Estimated by a model fitted to DFT

1. I41md NbP(101) on Fm-3m Li2Se(110): estimated r²SCAN+rVV10 (remark: this method failed a lab check: work of separation) work of separation 1.25 J/m²
2. TiAl(101) on top of Li(111): estimated r²SCAN+rVV10 work of separation 1.77 J/m²
3. NiGe(011) on top of AuSn(10$\bar{1}$0): estimated r²SCAN+rVV10 work of separation 1.6 J/m²
4. I4/m Ti5Se4(110) on Pnma Ni2Si(101): estimated r²SCAN+rVV10 work of separation 1.88 J/m²